Source of all values: a machine-learned model estimating the named method's output, not calculations or measurements. Some random noise has been added.

Surrogate DFT (r2SCAN) solute segregation energy (energy with the dopant at its preferred interface site less that with it in the semiconductor) for the tantalum interstitial at the boundary between Si (001) and a film of K (remark: an idealized interface): -1.2 eV.
Entry for a vacancy with three C and one Te on neighbouring lattice sites in Si-I: surrogate hybrid DFT (HSE06) total binding energy (fully separated minus clustered, neutral charge states throughout) = about 4.9 eV.
For the interface between Nb (110) and niobium monoxide-type NbO (110) containing oxygen at a coverage of 3/4 ML (remark: not checked against measurements), we find the surrogate DFT (r2SCAN) interfacial work of separation (both surfaces relaxed, impurity retained by the one that binds it more strongly) to be 2.1 J/m2.
Note that the surrogate DFT (r2SCAN) relaxed work of adhesion for the Ru (0001)/fluorite-type SrF2 (110) interface after the addition of 5.3e14 atoms/cm² of carbon (remark: not checked against measurements) is about 0.08 J/m2.
Our surrogate DFT (r2SCAN) estimate of the interfacial segregation energy for indium at a site normally held by Si at the junction of Ga and Si (110) (remark: an idealized interface) is -0.9 eV.
Question: For the V_{O}-Hf_{Mg} complex in rock-salt MgO, what is the binding energy of the complex for neutral pair from neutral constituents (positive if bound) in surrogate hybrid DFT (HSE06)? Answer: 1.4 eV.
Going by surrogate hybrid DFT (HSE06), the binding energy (positive if they attract) (between neutral defects) for Ba on Ga's site next to C on P's site in zinc-blende GaP (F-43m) should be 0.95 eV.
